These calculated values have been blurred a little, so none is exact.

According to approximate DFT (r2SCAN), the three-dimensional migration energy for migration of the P interstitial in hexagonal aluminum nitride (No. 186, wurtzite, 1- charge state) equals about 1.7 eV.
At the approximate DFT (r2SCAN) level, the upper limit on E_mig for 3D diffusion for migration of the Fe interstitial in tetragonal hafnium orthosilicate (No. 141, zircon-type, 3+ charge state, unpaired electrons: 5) is about 2.0 eV.
Approximate DFT (r2SCAN) puts the energy to transfer the dopant from the GaAs interior to the interface for the Al0.25Ga0.75As/GaAs(001) heterojunction with an interfacial Sb_As defect (1.56×10¹⁴ per cm²) at about 0.1 eV.
Going by approximate DFT (r2SCAN), the three-dimensional migration energy for migration of the Ru interstitial in cubic yttrium(III) oxide (No. 206, bixbyite, 2+ charge state) (remark: At the highest saddle the closed shell isn't the lowest electronic state; If the spin changes on the way, to 2 unpaired electrons, the barrier in r2SCAN could be as low as 3.00 eV; If the spin changes on the way, to 2 unpaired electrons, the barrier in HSE06 could be as low as 3.08 eV; If the spin changes on the way, to 4 unpaired electrons, the barrier in r2SCAN in the smaller cell could be as low as 3.35 eV) should be about 4.14 eV.
Modelling CF on WSi2N4 with approximate r2SCAN+rVV10 with HSE06 band edges, one finds that the electron barrier from WSi2N4 into CF is -1.17 eV.
Result for the N_O–F_O complex in monoclinic HZO (No. 7, an ordered alloy), approximate hybrid DFT (HSE06) level, metastable (3+/2+) CTL above the VBM: 1.49 eV.
With the approximate DFT (r2SCAN) functional, the three-dimensional migration energy for migration of the In interstitial in cubic boron nitride (No. 216, zinc-blende, 3+ charge state) (remark: In r2SCAN a form with the displaced host atom further from the guest, or the host further rearranged, lies up to 0.3 eV below the lowest compact form) works out to 4.53 eV.
For reference, the approximate r2SCAN+rVV10 with HSE06 band edges electron barrier from GeSb2Te4 into CaGeN2 for I-42d CaGeN2(110) on R-3m GeSb2Te4(0001) is about 3.0 eV.
The predicted (+/0) CTL below the CBM for the Sc_Mg–B_Mg complex in periclase (magnesia), using approximate hybrid DFT (HSE06), is about 0.52 eV.
Turning to HfSe2 on MoSi2N4 (remark: this method failed a lab check: barrier for holes), the approximate r2SCAN+rVV10 with HSE06 band edges hole barrier from MoSi2N4 into HfSe2 amounts to about -0.5 eV.
The predicted complex binding energy (energy released on pairing) for (Al_Si-Ti_Hf)^{2+} formed from Al_Si^{+} + Ti_Hf^{+} for Al on Si's site next to Ti on Hf's site in HfSiO4 (I41/amd), using approximate hybrid DFT (HSE06), is about 0.38 eV.
